formula	symmetry	theory	estimated Eg^dir (with SOC) [eV]
RbCsBeCl4	P21/m	ML-hybrid DFT (HSE06)	6.87